formula  symmetry  case  method  remark  result
Sr₂Au₅Zn₂  P4/mmm  -  ML-r2SCAN  -  bulk modulus 72 GPa
CaCr₂(Ta₂O₇)₂  P1  -  ML-r²SCAN+U  -  energy of formation -3.04 eV/atom
P4₂/mnm magnesium fluoride (110) covered by Pnma dinickel silicide (001)  -  -  ML-r²SCAN+rVV10 with HSE06 band edges  this method failed a lab check  electron barrier 2.77 eV
BaMnIrO₆  P312  -  ML-r2SCAN  without LO-TO splitting  top optical phonon 701 cm-1
Nb3Os on InAlP2(001)  -  -  ML-r2SCAN  -  interface energy 0.32 J/m²
CePd₂Zn₃  P6/mmm  -  ML-r2SCAN  -  energy of formation -0.60 eV/atom
A15 tungsten  -  dilute Sn dopant  ML-r2SCAN  -  heat of solution from its element 1.64 eV
Ce2PbC2  C2/c  -  ML-r²SCANh  -  estimated band gap 0.00 eV
a-Si₀.₆Ge₀.₄O₂ gate dielectric on 4H-SiC  -  -  ML-r²SCAN with hybrid band edges  a learned potential made the glass; this method failed a lab check  electron barrier 1.66 eV
NbSn–a-HfO₂ interface  -  -  ML-r2SCAN  a learned potential made the glass  unrelaxed work of separation 0.58 J/m²
LaInGaBiSe₆  C2  -  ML-r2SCAN  -  electronic permittivity by r2SCAN 8.5
Mg₂Ni₃Si₅  Cmc2₁  -  ML-r2SCAN  -  bulk modulus 130 GPa